# Neural-network predictions (not first-principles results)

[ML-r²SCAN+rVV10 with HSE06 band edges] YMg (100) contact on SrF2 (111) (remark: this method failed a lab check): electron barrier = 1.26 eV
[ML-HSE06+SOC] Al0.3125Ga0.6875As0.9375Sb0.0625–In0.3125Al0.0625Ga0.625As heterointerface, pseudomorphic on GaAs(001) (remark: this method failed a lab check): hole barrier from the first layer into the second = -0.14 eV
[ML-r2SCAN] Ca/a-Al2O3 (remark: a learned potential made the glass): unrelaxed work of separation = 2.82 J/m²
[ML-r²SCAN+U, with HSE06's ε∞] orthorhombic titanium tin oxide (TiSnO4) in Pmma: static dielectric constant = 49.4
[ML-r2SCAN] non-crystalline zirconium silicon hafnium titanium oxide (Si/(Zr+Si+Hf+Ti) = 0.33, Hf/(Zr+Si+Hf+Ti) = 0.18, Ti/(Zr+Si+Hf+Ti) = 0.07) (remark: a learned potential made the glass): static dielectric constant = 13.9
[ML-r²SCAN+rVV10 with HSE06 band edges] Pd (111)/ML ZrS3 junction (remark: this method failed a lab check): electron barrier = 0.43 eV
[ML-r²SCAN+rVV10] triclinic NaAgCd2B2S6 in P1, evaluated at temperature T = 300 K: isotopically pure lattice thermal conductivity = 0.61 W/(m K)
[ML-r²SCAN+rVV10 with HSE06 band edges] R32 Ni3Se2(10-11) on Pnma As2S3(100) (remark: this method failed a lab check): electron barrier = 0.56 eV
[ML-r2SCAN] tetragonal Pd-Ag-Au compound PdAg3Au4 in P4/mmm: bulk modulus = 137 GPa
[ML-r²SCAN+D3] amorphous Si12Ge5Se67S16 (remark: a learned potential made the glass): estimated gap without tail states = 1.89 eV
[ML-r2SCAN] trigonal Sm4Ir2Se5S5 in P-3m1 (remark: 4f levels left out): estimated band gap = 0.00 eV
[ML-r²SCAN+rVV10] non-crystalline indium hafnium germanium aluminum oxide (Hf/(In+Hf+Ge+Al) = 0.13, Ge/(In+Hf+Ge+Al) = 0.06, Al/(In+Hf+Ge+Al) = 0.05) (remark: a learned potential made the glass): Young's modulus = 112 GPa